Approximate values from a learned model for materials that may not exist (not calculations).

ML-r2SCAN, quasi-harmonic to first order predicts that Ag3MnCr2Se6 (space group C2/m) has a r2SCAN-calculated average linear thermal expansivity at T = 300 K of 17 10⁻⁶/K.
ML-DFT (r2SCAN) gives alpha-NaCuPO4 a predicted band-gap energy of 1.4 eV.
ML-DFT (r2SCAN) gives the (001) surface plane of NbRu6Ge5 (space group Immm) an E_ads(S) from r2SCAN of -1.0 eV.
ML-r2SCAN+rVV10 predicts that a-(Lu2O3)0.29(TiO2)0.387(ZrO2)0.323 (remark: a learned potential made the glass) has a material density of 6.8 g/cm³.